{"compound": "monoclinic Cr3S2Se", "space_group": "C2/m, monoclinic", "method": "ML-DFT-r2SCAN", "E_coh [eV atom⁻¹]": 4.04}
{"compound": "monoclinic K2CaCe2Se6", "space_group": "C2/m, monoclinic", "method": "ML-r2SCAN + spin-orbit coupling", "spin-splitting parameter α of the conduction band [eV Å]": 0.0000}
{"compound": "La2ZnNiS5", "space_group": "Pnma", "system": "at 300 K", "method": "ML-DFT-r2SCAN", "percentage of lattice thermal conductivity from wave-like tunnelling": 15.0}
{"compound": "tetragonal Au2RhMn3", "space_group": "P4/mmm, tetragonal", "method": "ML-DFT-r2SCAN", "ε2 at 1 eV excluding the intraband (Drude) term": 35.8}
{"compound": "hexagonal SiCo2", "space_group": "P6/mmm, hexagonal", "method": "ML-DFT-r2SCAN", "reflectivity at 650 nm [%]": 55.8}
{"compound": "monoclinic ordered Ti2In0.5Al0.5", "space_group": "C2/m, monoclinic", "method": "ML-DFT-r2SCAN", "ε2 at 1.25 eV excluding the intraband (Drude) term": 29.9}
{"compound": "orthorhombic ZnGaNOF6", "space_group": "Ima2, orthorhombic", "method": "ML-HSE06+D3", "cell volume per atom [A^3/atom]": 13.1}
{"compound": "rhombohedral Sr2MgRuO6", "space_group": "R-3, rhombohedral", "method": "ML-DFT-r2SCAN", "modulus of the electron spin polarization P(EF) [%]": 95.5}
{"compound": "orthorhombic Mg2BiIrPd2", "space_group": "Immm, orthorhombic", "method": "ML-r2SCAN+rVV10", "A^U": 1.93}
{"compound": "orthorhombic Pt15CoB16", "space_group": "Cmcm, orthorhombic", "method": "ML-DFT-r2SCAN", "net magnetization [μB/atom]": 0.001}
{"compound": "hexagonal Y3Cr2AuZn3", "space_group": "P-62m, hexagonal", "method": "ML-DFT-r2SCAN", "optical absorption per unit volume of a small spherical particle in water between 700 and 1350 nm [μm²/μm³]": 5.83}
{"compound": "monoclinic Na3Ga2TlO6", "space_group": "C2/m, monoclinic", "method": "ML-r2SCAN+U", "calculated density [g/cm^3]": 6.15}